## orthorhombic Pd₃B(010) on a cubic Cu₃TaS₄(100) substrate
ML-r2SCAN+rVV10 results
remark: this method failed a lab check
work of separation W_sep: 1.40 J/m^2

## hexagonal Hf(101̄1) on a hexagonal Si₃N₄(101̄0) substrate, coincidence cell 3
ML-r2SCAN+rVV10 results
remark: this method failed a lab check
work of separation W_sep: 3.93 J/m^2

## R-3m KYS2(0001) on P4/mmm MnPt(001)
ML-r2SCAN+rVV10 results
remark: this method failed a lab check
work of separation W_sep: 0.42 J/m^2

## P63/mmc CuAlO2(10-10) on P-3m1 BaMg2Bi2(0001)
ML-r2SCAN+rVV10 results
remark: this method failed a lab check
work of separation W_sep: 0.69 J/m^2